Estimates, from a fitted model

So the ML-estimated total thermal conductivity of Rb₂BiCl₅ is 0.200 W/(m K). So the ML-estimated total thermal conductivity of Sm₂Ge₂O₇ is 2.30 W/(m K).